A fitted model's guesses for real and hypothetical materials (not calculations).

With ML-HSE06 hybrid DFT, we obtain for Sr2GdN (space group Pnma) a density of 4.48 g/cm³. With ML-r2SCAN meta-GGA, we obtain for Ca6Pd3Pt (space group P21/m) a density of 4.88 g/cm³.